Properties predicted by machine learning (not simulated directly):

## cubic YPdPtGe (F-43m, cubic)
ML-r2SCAN results
crystal binding energy relative to isolated atoms: 5.27 eV per atom

## SnCuZrN2 (P21/m)
ML-r2SCAN results
crystal binding energy relative to isolated atoms: 5.23 eV per atom

## orthorhombic Nb16Mo15Ga (Immm, orthorhombic)
ML-r2SCAN results
crystal binding energy relative to isolated atoms: 6.06 eV per atom

## EuGd2CaO5 (Cm)
ML-r2SCAN results
crystal binding energy relative to isolated atoms: 6.39 eV per atom

## tetragonal KAu2Zn2 (I4/mmm, tetragonal)
ML-r²SCAN+rVV10 results
crystal binding energy relative to isolated atoms: 2.59 eV per atom

## triclinic Rb2PbS3 (P-1, triclinic)
ML-r2SCAN results
crystal binding energy relative to isolated atoms: 3.09 eV per atom

## hexagonal Si2Sb3 (P6_3/mmc, hexagonal)
ML-r²SCAN+rVV10 results
crystal binding energy relative to isolated atoms: 3.32 eV per atom

## monoclinic Fe3TcC2 (C2/m, monoclinic)
ML-r2SCAN results
crystal binding energy relative to isolated atoms: 5.68 eV per atom

## PtAuSe4 (P2/m)
ML-r2SCAN results
crystal binding energy relative to isolated atoms: 3.42 eV per atom

## tetragonal Ba8AsN5 (I-4, tetragonal)
ML-r2SCAN results
crystal binding energy relative to isolated atoms: 3.72 eV per atom

## hexagonal TlSbTe2P2 (P6_3mc, hexagonal)
ML-r²SCAN+rVV10 results
crystal binding energy relative to isolated atoms: 2.91 eV per atom

## orthorhombic MgLa3Zn4 (Immm, orthorhombic)
ML-r2SCAN results
crystal binding energy relative to isolated atoms: 2.71 eV per atom